Learned estimates of DFT results (not simulated directly)

crystal	functional	remark	E-modulus [GPa]
amorphous Zr67Si33 oxide	ML-r2SCAN+rVV10	a learned potential made the glass	109
amorphous La$_2$O$_3$-ZrO$_2$-HfO$_2$ (molar ratio 39.9:37.8:22.4)	ML-r2SCAN+rVV10	a learned potential made the glass	100
amorphous Si70Bi19Se11 oxide	ML-r2SCAN+rVV10	a learned potential made the glass	54
amorphous Se$_{40}$Ge$_{29}$Hf$_{19}$S$_{12}$	ML-r2SCAN+rVV10	a learned potential made the glass	39.3
amorphous Zn44Ga32In24 oxide	ML-r2SCAN+rVV10	a learned potential made the glass	100
amorphous Si36H64 at 1.951 g/cm³	ML-r2SCAN+rVV10	a learned potential made the glass	58
amorphous In$_{45}$N$_{40}$Ti$_{15}$ (2.552 g/cc)	ML-r2SCAN+rVV10	a learned potential made the glass	118
amorphous W$_{48}$Si$_{29}$B$_{23}$	ML-r²SCAN	a learned potential made the glass; the modulus is about 15% above a fully relaxed glass's	237
Zr$_{72}$W$_{20}$Si$_8$ glass	ML-r²SCAN	a learned potential made the glass; the modulus is about 15% above a fully relaxed glass's	89
Ti$_{52}$Cu$_{35}$B$_{13}$ glass	ML-r²SCAN	a learned potential made the glass; the modulus is about 15% above a fully relaxed glass's	112
amorphous In$_2$O$_3$-ZnO-Al$_2$O$_3$ (molar ratio 45.5:37.4:17.1)	ML-r2SCAN+rVV10	a learned potential made the glass	109
amorphous La$_2$O$_3$-Al$_2$O$_3$-Sc$_2$O$_3$ (molar ratio 81:15:4)	ML-r2SCAN+rVV10	a learned potential made the glass	83
amorphous Te$_{52}$C$_{41}$H$_7$ (2.565 g/cc)	ML-r2SCAN+rVV10	a learned potential made the glass	65
amorphous Ta$_2$O$_5$-ZrO$_2$-SiO$_2$-Sc$_2$O$_3$ (molar ratio 23.2:35.8:31.8:9.3)	ML-r2SCAN+rVV10	a learned potential made the glass	97
amorphous Si40N24C22B14 at 2.835 g/cm³	ML-r2SCAN+rVV10	a learned potential made the glass	277
W$_{89}$Nb$_{11}$ glass	ML-r²SCAN	a learned potential made the glass; the modulus is about 15% above a fully relaxed glass's	216
amorphous Si$_{0.25}$C$_{0.75}$ (2.599 g/cc)	ML-r2SCAN+rVV10	a learned potential made the glass	253
amorphous Ga$_{63}$Te$_{23}$Si$_{14}$	ML-r2SCAN+rVV10	a learned potential made the glass	62
amorphous ZrO$_2$-GeO$_2$ (molar ratio 61:39)	ML-r2SCAN+rVV10	a learned potential made the glass	108
amorphous In$_2$O$_3$-SnO$_2$-Ga$_2$O$_3$-Al$_2$O$_3$ (molar ratio 29.9:50.7:11.9:7.5)	ML-r2SCAN+rVV10	a learned potential made the glass	120
amorphous Te$_{48}$Ta$_{39}$Si$_{13}$	ML-r2SCAN+rVV10	a learned potential made the glass	45.8
amorphous Lu$_2$O$_3$-SrO-ZrO$_2$-Al$_2$O$_3$ (molar ratio 48.8:32.6:12.4:6.2)	ML-r2SCAN+rVV10	a learned potential made the glass	100
amorphous WO$_3$-HfO$_2$-Nb$_2$O$_5$ (molar ratio 56.7:32.2:11.1)	ML-r2SCAN+rVV10	a learned potential made the glass	50.7
Co$_{68}$B$_{18}$Mo$_{14}$ glass	ML-r²SCAN	a learned potential made the glass; the modulus is about 15% above a fully relaxed glass's	184
amorphous Al$_2$O$_3$-SiO$_2$-B$_2$O$_3$-GeO$_2$ (molar ratio 35.8:37.3:13.4:13.4)	ML-r2SCAN+rVV10	a learned potential made the glass	85
amorphous B$_{0.65}$Lu$_{0.35}$O$_{1.09}$N$_{0.27}$	ML-r2SCAN+rVV10	a learned potential made the glass	84
amorphous Sn47In29Si24 oxide	ML-r2SCAN+rVV10	a learned potential made the glass	103
amorphous Hf$_{0.64}$Si$_{0.19}$Al$_{0.17}$O$_{0.77}$N$_{0.77}$	ML-r2SCAN+rVV10	a learned potential made the glass	164
amorphous S$_{64}$Si$_{17}$Bi$_{13}$Se$_6$	ML-r2SCAN+rVV10	a learned potential made the glass	14.3
Co$_{54}$B$_{23}$Fe$_{23}$ glass	ML-r²SCAN	a learned potential made the glass; the modulus is about 15% above a fully relaxed glass's	187
amorphous Si75B13Al12 oxynitride with 46% N	ML-r2SCAN+rVV10	a learned potential made the glass	144
amorphous Ge$_{38}$Te$_{33}$Sb$_{15}$Se$_{14}$	ML-r2SCAN+rVV10	a learned potential made the glass	28.4